## PdBi2 on AlN(10-10)
ML-r²SCAN results
interface energy per unit area: 2.29 J m⁻²

## V3Rh on InAlAs2(110)
ML-r²SCAN results
interface energy per unit area: 1.02 J m⁻²

## ScPd2Ga on Si(111)
ML-r²SCAN results
interface energy per unit area: 0.19 J m⁻²

## film of ReB$_2$ on 4H-SiC(000-1)
ML-r²SCAN results
interface energy per unit area: 2.61 J m⁻²

## film of Zr$_2$Rh on Si(001)
ML-r²SCAN results
interface energy per unit area: -0.59 J m⁻²

## MoNi3 on GaAs(001)
ML-r²SCAN results
interface energy per unit area: 0.97 J m⁻²

## film of NiAs$_2$ on AlN(000-1)
ML-r²SCAN results
interface energy per unit area: 2.20 J m⁻²

## film of Ti$_3$Pd$_5$ on 6H-SiC(000-1)
ML-r²SCAN results
interface energy per unit area: 1.49 J m⁻²

## film of Hf$_2$Ni on α-Ga$_2$O$_3$(11-20)
ML-r²SCAN results
interface energy per unit area: -5.24 J m⁻²

## film of Er$_3$Si$_5$ on 4H-SiC(0001)
ML-r²SCAN results
interface energy per unit area: 1.34 J m⁻²

## film of Ni$_3$B on AlGaN$_2$(000-1)
ML-r²SCAN results
interface energy per unit area: 2.22 J m⁻²

## film of PdCoO$_2$ on GaSb(110)
ML-r²SCAN results
interface energy per unit area: -1.81 J m⁻²

## film of ErSb on AlGaAs$_2$(110)
ML-r²SCAN results
interface energy per unit area: 0.45 J m⁻²

## film of Nb$_6$C$_5$ on Ga$_2$AsP(110)
ML-r²SCAN results
interface energy per unit area: 1.07 J m⁻²

## Eu on BAs(110)
ML-r²SCAN results
interface energy per unit area: -2.37 J m⁻²

## film of HfN on c-BN(110)
ML-r²SCAN results
interface energy per unit area: 3.37 J m⁻²